# Approximate values from a learned model for materials that may not exist (not simulated directly)

When ordered TiI0.5Br1.5 [Pmn2_1, no. 31] is calculated with ML-r2SCAN+U+rVV10, the mh* is 9.2 m_e. We ran ML-DFT (r2SCAN) on NaPr2NbO6 [P3m1, no. 156] and found that its mh* is 4.1 m_e. When LiSrPbReO6 [R3, no. 146] is calculated with ML-DFT (r2SCAN), the mh* is 2.73 m_e. When Sc4N2O3 [C2/m] is calculated with ML-DFT (r2SCAN), the mh* is 1.06 m_e. We ran ML-r2SCAN+rVV10 on C5H11PN2F4 [Cm, no. 8] and found that its mh* is 5.0 m_e. We ran ML-r2SCAN+rVV10 on LiPuO2(PO4)·4H2O [P4/n, no. 85] and found that its mh* is 18.6 m_e. We ran ML-DFT (r2SCAN) on AgB6O4(SbO4)4 [P-1, no. 2] and found that its mh* is 7.7 m_e. When KCrO3(IO3) [P21/c] is calculated with ML-r2SCAN+rVV10, the mh* is 11.8 m_e.